{"formula": "HgSr3F8", "sg": "Pm-3m", "case": "O on F's site", "xc": "ML-HSE06", "remark": "further charges may be stable", "donor ionization energy (+/0) [eV]": 4.2}
{"formula": "HfF4", "sg": "#14", "case": "vacancy on the F sublattice", "xc": "ML-HSE06", "remark": "further charges may be stable", "donor ionization energy (+/0) [eV]": 1.5}
{"formula": "CuCaAsF", "sg": "#129", "case": "As-on-F antisite defect", "xc": "ML-HSE06", "remark": "further charges may be stable", "donor ionization energy (+/0) [eV]": 0.9}
{"formula": "Cd5SeS4", "sg": "R3m", "case": "In on Cd's site", "xc": "ML-r²SCAN+rVV10 with HSE06 band edges", "remark": "further charges may be stable", "donor ionization energy (+/0) [eV]": 0.0}
{"formula": "GeW2O8", "sg": "P213", "case": "N on O's site", "xc": "ML-HSE06", "remark": "further charges may be stable", "donor ionization energy (+/0) [eV]": 3.8}
{"formula": "Au2TiSr6Se4O19", "sg": "#59", "case": "O self-interstitial", "xc": "ML-HSE06", "remark": "further charges may be stable", "donor ionization energy (+/0) [eV]": 2.9}
{"formula": "Zn3Sb2As4", "sg": "#14", "case": "vacancy on the Zn sublattice", "xc": "ML-r²SCAN+rVV10 with HSE06 band edges", "remark": "further charges may be stable", "donor ionization energy (+/0) [eV]": 0.9}
{"formula": "Pb2Ti3O8", "sg": "C2/m", "case": "interstitial H", "xc": "ML-HSE06", "remark": "further charges may be stable", "donor ionization energy (+/0) [eV]": 0.4}
{"formula": "Mg2CdTeSe2", "sg": "P63mc", "case": "Mn on Te's site", "xc": "ML-HSE06", "remark": "further charges may be stable", "donor ionization energy (+/0) [eV]": 1.4}
{"formula": "InAgTe2", "sg": "#122", "case": "Ag self-interstitial", "xc": "ML-DD-RSH-CAM", "remark": "further charges may be stable", "donor ionization energy (+/0) [eV]": 0.0}
{"formula": "CaGa2O4", "sg": "P21/c", "case": "Ga on Ca's site", "xc": "ML-r²SCAN with HSE06 band edges", "remark": "further charges may be stable", "donor ionization energy (+/0) [eV]": 1.2}
{"formula": "AlInCa3O6", "sg": "#160", "case": "In-on-Ca antisite defect", "xc": "ML-r²SCAN with HSE06 band edges", "remark": "further charges may be stable", "donor ionization energy (+/0) [eV]": 0.6}
{"formula": "ZrCaGe2O7", "sg": "#5", "case": "N on the O site", "xc": "ML-HSE06", "remark": "further charges may be stable", "donor ionization energy (+/0) [eV]": 4.3}
{"formula": "SnCdAg2Se2S2", "sg": "#42", "case": "H in an interstitial position", "xc": "ML-r²SCAN+rVV10 with HSE06 band edges", "remark": "further charges may be stable", "donor ionization energy (+/0) [eV]": 0.0}
{"formula": "Be2CaSb2", "sg": "#164", "case": "Be-on-Sb antisite defect", "xc": "ML-DD-RSH-CAM", "remark": "further charges may be stable", "donor ionization energy (+/0) [eV]": 0.6}
{"formula": "Zn4BaSe5", "sg": "#160", "case": "Se self-interstitial", "xc": "ML-HSE06", "remark": "further charges may be stable", "donor ionization energy (+/0) [eV]": 1.7}